Output of a DFT surrogate for possibly hypothetical materials (not first-principles results).

When orthorhombic BeB2C2 (space group No. 59) is calculated with ML-r²SCAN (remark: without LO-TO splitting), the highest phonon wavenumber at q = 0 (without LO–TO splitting) is 1294 cm-1.
When Ba2GdNb3O12 (space group R3) is calculated with ML-r²SCANh (remark: without LO-TO splitting), the highest phonon wavenumber at q = 0 (without LO–TO splitting) is 896 cm-1.
We ran ML-r²SCAN+U on monoclinic CaHgSbBr6 (space group No. 15) (remark: without LO-TO splitting) and found that its highest phonon wavenumber at q = 0 (without LO–TO splitting) is 224 cm-1.
We ran ML-r²SCAN on orthorhombic Li2BeBr4 (space group No. 62) (remark: without LO-TO splitting) and found that its highest phonon wavenumber at q = 0 (without LO–TO splitting) is 527 cm-1.
When orthorhombic gallium molybdate (Ga2Mo3O12) (space group No. 60) is calculated with ML-r²SCAN (remark: without LO-TO splitting), the highest phonon wavenumber at q = 0 (without LO–TO splitting) is 1035 cm-1.
When Ca(ClO3)2·2H2O (space group P21/c) is calculated with ML-r²SCAN+rVV10 (remark: without LO-TO splitting), the highest phonon wavenumber at q = 0 (without LO–TO splitting) is 3661 cm-1.
We ran ML-r²SCAN+U on hexagonal RbU(SO4)2 (space group No. 194) (remark: without LO-TO splitting) and found that its highest phonon wavenumber at q = 0 (without LO–TO splitting) is 1269 cm-1.
We ran ML-r²SCAN0 on triclinic Rb3TcO5 (space group No. 2) (remark: without LO-TO splitting) and found that its highest phonon wavenumber at q = 0 (without LO–TO splitting) is 912 cm-1.
We ran ML-r²SCAN on monoclinic La2(PS4)Ru (space group No. 14) (remark: without LO-TO splitting) and found that its highest phonon wavenumber at q = 0 (without LO–TO splitting) is 488 cm-1.
When orthorhombic antiperovskite Ca3GeO (space group No. 62) is calculated with ML-r²SCAN (remark: without LO-TO splitting), the highest phonon wavenumber at q = 0 (without LO–TO splitting) is 422 cm-1.
We ran ML-r²SCAN on YNi6W6C8 (space group P4/mmm) (remark: without LO-TO splitting) and found that its highest phonon wavenumber at q = 0 (without LO–TO splitting) is 826 cm-1.
When tetragonal Ba2Fe2P4O11 (space group No. 140) is calculated with ML-r²SCAN+U (remark: without LO-TO splitting), the highest phonon wavenumber at q = 0 (without LO–TO splitting) is 1121 cm-1.
We ran ML-r²SCAN+rVV10 on orthorhombic Zn2InPS2 (space group No. 29) (remark: without LO-TO splitting) and found that its highest phonon wavenumber at q = 0 (without LO–TO splitting) is 366 cm-1.
We ran ML-r²SCAN+U on cubic Sr2MnIrO6 (space group No. 225) (remark: without LO-TO splitting) and found that its highest phonon wavenumber at q = 0 (without LO–TO splitting) is 746 cm-1.
When Na2LiGe6N9 (space group C2/m) is calculated with ML-r²SCAN+rVV10 (remark: without LO-TO splitting), the highest phonon wavenumber at q = 0 (without LO–TO splitting) is 915 cm-1.
We ran ML-r²SCAN on monoclinic K3Tl2InO6 (space group No. 12) (remark: without LO-TO splitting) and found that its highest phonon wavenumber at q = 0 (without LO–TO splitting) is 468 cm-1.